AgAl4Ga (R32) was studied in ML-r2SCAN, where its ratio of absorption cross-section to particle volume for a small sphere suspended in water at wavelengths of 700 to 1350 nm equals 1.15 μm²/μm³.